Machine-learning estimates, not calculations

Al2O3 in R-3c, interstitial Mo atom [0], corundum
functional: ML-r2SCAN
long-range migration barrier: 2.47 eV